Source of all values: a machine-learned model estimating the named method's output, not calculations or measurements. Some random noise has been added.

Using estimated DFT-r2SCAN, we find that the interfacial dopant segregation energy for Bi occupying one Si site at the interface of TiSe on Si(001) (remark: an idealized interface) is -2.00 eV.
The table lists the estimated DFT-HSE06 pairing energy (isolated neutral defects minus neutral pair, positive if bound) for an empty Mo lattice site with an empty Mo lattice site as its nearest neighbour in 1L MoTe2 as 1.31 eV.
The bulk-to-interface transfer energy (dopant energy at the best interface site minus that in the semiconductor) that estimated DFT-r2SCAN assigns to an interface between VSi2 and Si(110) containing the Ga_Si substitutional defect (remark: an idealized interface) is -0.8 eV.
The estimated DFT-HSE06 value of the Eb (energy cost of separating the pair) for neutral defects for oxygen at an interstitial site neighboring an arsenic atom occupying a cadmium lattice site in zincblende CdTe (F-43m) is 2.4 eV.
If estimated DFT-r2SCAN is used for the Hf2Si (CuAl2 type)/SiGe(001) interface with N on a host lattice site (remark: an idealized interface), the resulting minimum segregation energy (interface minus semiconductor interior, at the most favourable site) is about -4.18 eV.
In this work, the interstitial-to-cluster binding energy for the complex formed when an interstitial Ru atom joins a cluster of one N substituted next to a vacancy in diamond cubic elemental silicon (remark: all defects neutral) at the estimated DFT-HSE06 level is 3.8 eV.
